Estimates, from a fitted model

Columns: ML-estimated Debye temperature θ_D [kelvins]; ML-estimated volume per atom [Å³]
La<sub>0.89</sub>Cu<sub>4</sub>Si<sub>10.2</sub>P<sub>1.8</sub> 490 16.34
SrSn<sub>5</sub> 180 28.3
LuPd<sub>0.8</sub>Ag<sub>0.2</sub>Bi (space group No. 216) 190 24.2
GePb2O4 220 17.07
IrMoNi<sub>6</sub> 430 11.82
MnTi<sub>2</sub>Te<sub>2</sub> 250 20.9
DyAgSe<sub>2</sub> 200 24.8
GdSnPd<sub>2</sub> 200 19.22